Output of a DFT surrogate for materials that may not exist (not first-principles results).

| Formula | Symmetry | Case | Method | Remark | (0/-) thermodynamic transition level above the valence band edge [eV] |
|---|---|---|---|---|---|
| monoclinic ZrF4 | P21/c | Nb_Zr center | ML-r²SCAN with HSE06 band edges | further charges may be stable | 7.63 |